# Estimates from a network trained on simulations for real and hypothetical materials (not first-principles results)

[ML-r²SCAN+rVV10] HgTe3 (space group Im-3m): bulk modulus = 54 GPa
[ML-r²SCAN with HSE06 band edges] As8BGa7 (space group F-43m), As on the Ga site (remark: further charges may be stable): transition level above valence band (+1/0) = 0.7 eV
[an ML model of a dielectric-dependent hybrid + SOC] β-(AlxGa1−x)2O3 (x = 0.375)/β-(AlxGa1−x)2O3 (x = 0.75) heterojunction, pseudomorphic on β-In0.25Ga1.75O3(001) (remark: this method failed a lab check): hole barrier from the first layer into the second = 0.2 eV
[an ML model of a dielectric-dependent hybrid + SOC] β-Al0.25In0.25Ga1.5O3/β-Al0.5Ga1.5O3 on β-AlGaO3(−201) (remark: this method failed a lab check): electron barrier from the first layer into the second = 0.3 eV
[ML-RPBE] N16ScTi13 (110) surface (space group P4/mmm): adsorption energy of C by RPBE = 3.3 eV
[ML-r²SCAN+rVV10] Fd-3m Gd2Sn2O7(110) on Cmcm YGe(111) (remark: this method failed a lab check): work of separation = 1.6 J/m²
[ML-r2SCAN] Mg9InSb2 (space group P4/mmm): plasma frequency = 5.6 eV
[ML-r²SCAN+rVV10 with HSE06 band edges] film of Mo(110) on lithium niobate-structured LiTaO3(10−10): electron barrier = 1.0 eV